# Machine-learning estimates for real and hypothetical materials

Calculations on Ru₃TiP₂ [P-6] with ML-r2SCAN+rVV10 yield a predicted band gap of 0.00 eV.

Calculations on Ba9Zn2Ag5Pt2 [P6/mmm] with ML-r2SCAN yield a predicted band gap of 0.00 eV.

Calculations on TiHf₂B₆ [P6/mmm] with ML-r2SCAN yield a predicted band gap of 0.00 eV.

Calculations on Au₂CuTi₃Pr₃ [P-62m] with ML-r2SCAN (remark: 4f levels left out) yield a predicted band gap of 0.00 eV.

With ML-r2SCAN+U, we obtain for V₂AuO₆ [P-1] a predicted band gap of 0.58 eV.

With ML-r2SCAN, we obtain for PuNiMg2 [Cmcm] a predicted band gap of 0.00 eV.

With ML-r2SCAN, we obtain for InHf₂ScN [P4/mmm] a predicted band gap of 0.00 eV.

With ML-r2SCAN+rVV10, we obtain for Ba3As4 [Fdd2] a predicted band gap of 0.68 eV.

Calculations on Ag₃AuSr₂ [Pmm2] with ML-r2SCAN yield a predicted band gap of 0.00 eV.

Calculations on CdCuNi3Pt2 [P4mm] with ML-r2SCAN yield a predicted band gap of 0.00 eV.

Calculations on GaMg₃Sb₃ [R-3] with ML-r2SCAN+rVV10 yield a predicted band gap of 0.09 eV.

Calculations on Cu3Ca2 [Fdd2] with ML-r2SCAN yield a predicted band gap of 0.00 eV.